These calculated values have been blurred a little, so none is exact.

If approximate DFT (r2SCAN) is used for F replacing O complexed with N replacing O in c-indium oxide, the resulting (1+/0) level relative to the valence band maximum is 0.61 eV.
Based on approximate hybrid DFT (HSE06), the (0/2−) level relative to the valence band maximum for Ge on La's site next to a vacancy of La in hexagonal La2O3 (P-3m1) (remark: the host may rearrange around Ge_La–v_La(0); Ge_La–v_La can rearrange into a lower defect) is estimated at about 1.68 eV.
Our approximate DFT (r2SCAN) estimate of the (2+/1+) level relative to the valence band maximum for F on O's site next to a vacancy of O in α-Al2O3 (R-3c) is 2.5 eV.
The table lists the approximate DFT (r2SCAN) (0/1−) level relative to the valence band maximum for Ca replacing Zr complexed with Ca replacing Zr in monoclinic zirconia (remark: the host may rearrange around Ca_Zr–Ca_Zr(0); the host may rearrange around Ca_Zr–Ca_Zr(-1)) as about -0.2 eV.
What does approximate PBE0 give for the (3+/1+) level relative to the valence band maximum of C on O's site next to interstitial H in alpha-Al2O3 (R-3c)? 2.63 eV.
For C replacing O complexed with Ca replacing Hf in monoclinic hafnium oxide (P21/c, No. 14), approximate DFT (r2SCAN) gives the (3−/4−) level relative to the valence band maximum as about 3.27 eV.
For a substitutional As impurity complexed with a Si interstitial in silicon-I (remark: As_Si–Si_i(0) has rearranged away from the named sites; As_Si–Si_i(-1) has rearranged away from the named sites), approximate hybrid DFT (HSE06) gives the (0/1−) level relative to the valence band maximum as 0.91 eV.
The predicted (1+/0) level relative to the valence band maximum for La replacing Hf complexed with Lu replacing Hf in m-hafnium oxide (remark: the host may rearrange around La_Hf–Lu_Hf(+1); the host may rearrange around La_Hf–Lu_Hf(0)), using approximate hybrid DFT (HSE06), is about 1.29 eV.
At the approximate hybrid DFT (HSE06) level, the (1+/0) level relative to the valence band maximum for Ga replacing Hf complexed with W replacing Hf in monoclinic HZO (Pc, No. 7, ordered alloy) (remark: a level of Ga_Hf–W_Hf may be missing) is 3.38 eV.
According to approximate hybrid DFT (HSE06), the (1−/2−) level relative to the valence band maximum for a substitutional Al impurity complexed with H in an interstitial position in cubic diamond (carbon) equals about 4.66 eV.
